Values estimated by a neural network for known or invented materials (not calculations):

At the ML-r2SCAN+rVV10 with HSE06 band edges level, O on Sb's site in Ga3AlSb4 (space group P-43m) (in the growth that favours it most) (remark: further charges may be stable) shows a formation energy with Fermi level in mid gap of 3.9 eV.
According to ML-DFT (r2SCAN), AgF4Yb (space group P4/mmm, #123) has a static dielectric constant of 9.
According to ML-r2SCAN+rVV10 with HSE06 band edges, BaSb2O6(11-20) [P-31m] with a SiC2N4(110) [Pn-3m] overlayer has a valence offset (film less substrate) of 1.5 eV.
According to ML-DFT (r2SCAN), the (011) surface of Cs2O2 (space group Immm, #71) has an ionization energy of 1.6 eV.
According to ML-DFT (r2SCAN), Al8BaPd6SiTb2 (space group Cmmm, #65) has a phonon-limited resistivity at 300 K of 21 μΩ cm.
According to ML-r2SCAN+rVV10, a ZnCl2(010) [Pna2_1]/TiCoSb(110) [F-43m] stack (remark: this method failed a lab check) has a work of separation of 1.3 J/m².
According to ML-r2SCAN+rVV10, a Th3Sb4(110) [I-43d]/V3Ge(110) [Pm-3n] stack (remark: this method failed a lab check) has a work of separation of 3.2 J/m².
At the ML-r2SCAN+rVV10 with HSE06 band edges level, a NbP(001) [I4_1md]/Zr3GeO8(001) [I-42m] Schottky contact (remark: this method failed a lab check) shows an electron barrier of 1.4 eV.
According to ML-r2SCAN+rVV10, B3ClO9Sr5 (space group C222_1, #20) has a mean lattice thermal conductivity with one isotope of each element at 300 K by the Boltzmann equation in r2SCAN of 1.1 W/(m K).
At the ML-DFT (r2SCAN) level, the Pt–Zn antisite pair in O6Pt2Rb2Zn (space group P-3m1, #164) (charge: 0) shows an energy to exchange two nearby atoms of 1.7 eV.
At the ML-r2SCAN with hybrid band edges level, GaN with a Nb0.8Sc0.2B0.91N0.39 overlayer (remark: a learned potential made the glass; this method failed a lab check) shows an electron barrier of 0.6 eV.
According to ML-hybrid DFT (HSE06), a-SiO2–TiO2–Al2O3 (44.4 mol% SiO2, 44.4 mol% TiO2, 11.1 mol% Al2O3) (remark: a learned potential made the glass) has an estimated gap with tail states of 4.4 eV.
At the ML-r2SCAN+D3 level, a-Si10Sb19Te41S30 (at.%) (remark: a learned potential made the glass) shows an estimated gap without tail states of 1.3 eV.
At the ML-DFT (r2SCAN) level, β-Ga2O3(100) with a HfNi2Ga overlayer shows an interface energy of -0.8 J/m².
According to ML-r2SCAN+U, with HSE06's ε∞, C2Gd2HfO6 (space group P2_1/c, #14) has a static dielectric constant of 17.
At the ML-r2SCAN+rVV10 level, a-Ta2O5–SiO2–La2O3 (57.6 mol% Ta2O5, 30.5 mol% SiO2, 11.9 mol% La2O3) (remark: a learned potential made the glass) shows a Young's modulus of 81 GPa.
At the ML-HSE06 + SOC level, Hg0.625Zn0.375Te/Zn0.1875Mg0.8125Se0.125Te0.875 on CdTe(001) (remark: this method failed a lab check) shows a hole barrier from the first layer into the second of 0.9 eV.
According to ML-DFT (r2SCAN), Na2P2SeTe3 (space group Cm, #8) has a hole mass of 0.8 m_e.
At the ML-DFT (r2SCAN) level, Ga12Ru2Sn3Sr7 (space group R-3m, #166) shows a phonon-limited resistivity at 300 K of 88 μΩ cm.
At the ML-r2SCAN and r2SCAN+rVV10 level, AlBCu2Te4 (space group I-4, #82) shows an electronic permittivity of 10.
At the ML model of a dielectric-dependent hybrid + SOC level, the LaSc0.5Lu0.5O3/Ba0.5Sr0.5TiO3 interface on KTaO3(001) (remark: this method failed a lab check) shows an electron barrier from the first layer into the second of -3.1 eV.
According to ML-r2SCAN, quasi-harmonic to first order, AlO3Pb (space group Pm-3m, #221) has a mean linear thermal expansion at 300 K by r2SCAN of 11 10⁻⁶/K.
At the ML-r2SCAN+U and HSE06 level, F9Ga2Sc (space group Cmc2_1, #36) shows a static dielectric constant of 6.3.
At the ML-DFT (r2SCAN) level, a-SnO2–In2O3–SiO2 (53.4 mol% SnO2, 24.2 mol% In2O3, 22.4 mol% SiO2) (remark: a learned potential made the glass) shows a static dielectric constant of 13.